Estimated by a model fitted to DFT

compound & method & remark & result \\
\hline
rhombohedral Bi$_{2}$Te$_{3}$(0001)/cubic InAs(111)A interface & ML-estimated r2SCAN+rVV10 & - & interface separation energy 0.3 J/m2 \\
tetragonal Ta$_{2}$Ni(110)/trigonal HfS$_{2}$(0001) interface & ML-estimated r2SCAN+rVV10 & this method failed a lab check: work of separation & interface separation energy 2.1 J/m2 \\
trigonal Sb$_{2}$Te(0001)/hexagonal Ru(0001) interface & ML-estimated r2SCAN+rVV10 & - & interface separation energy 2.1 J/m2 \\
tetragonal Sn(101)/B2 VTc(110) interface & ML-estimated r2SCAN+rVV10 & - & interface separation energy 3.1 J/m2 \\
tetragonal V$_{3}$B$_{2}$(100)/spinel ZnCr$_{2}$O$_{4}$(100) interface & ML-estimated r2SCAN+rVV10 & this method failed a lab check: work of separation & interface separation energy 4.4 J/m2 \\
I4/mcm Ta2B(001) on Fd-3m ZnGa2O4(100) & ML-estimated r2SCAN+rVV10 & this method failed a lab check: work of separation & interface separation energy 4.3 J/m2 \\
Pa-3 PdSb2(100) on P63/mmc La(0001) & ML-estimated r2SCAN+rVV10 & - & interface separation energy 2.4 J/m2 \\
Zr(0001)/Pd$_{2}$Si(10$\bar{1}$1) interface & ML-estimated r2SCAN+rVV10 & this method has passed no lab check, and failed one on pairs that react & work of interfacial separation per unit area 3.8 J/m2 \\